Formula & Space group & Method & Total infrared absorption intensity [km/mol] \\
\hline
NbYF8 & P2_1/m & ML-r²SCAN+rVV10 and r²SCAN & 3782 \\
MoW3S8 & P-6m2 & ML-r²SCAN+rVV10 and r²SCAN & 67 \\
Sr2USe5 & C2/c & ML-r²SCAN & 1806 \\
Al5As3Se3 & Pmm2 & ML-r²SCAN+rVV10 and r²SCAN & 3691 \\
GaVO4 & P2/c & ML-r²SCAN & 8839 \\
Mg2SrBa3Se2O12 & R3m & ML-r²SCAN & 13892 \\
BSbF8 & P2_1/m & ML-r²SCAN+rVV10 and r²SCAN & 2658 \\
BaYLiSeS2 & Cmcm & ML-r²SCAN & 2351 \\
GaZn3S4Cl & P-4 & ML-r²SCAN+rVV10 and r²SCAN & 2397 \\
Lu3ONSe2 & C2/m & ML-r²SCAN & 5614 \\
Mg3Lu2O6 & R3m & ML-r²SCAN & 6979 \\
KRbThF6 & P-1 & ML-r²SCAN & 1954 \\
W2Gd2O7 & I4_1/a & ML-r²SCAN+U and HSE06 & 11542 \\
AgLiNa2Cs2Sb2 & P1 & ML-r²SCAN+rVV10 and r²SCAN & 939 \\
CaTe2 & Pnnm & ML-r²SCAN+rVV10 and r²SCAN & 541 \\
Al2CsN3 & Cmcm & ML-r²SCAN+rVV10 and HSE06 & 5639 \\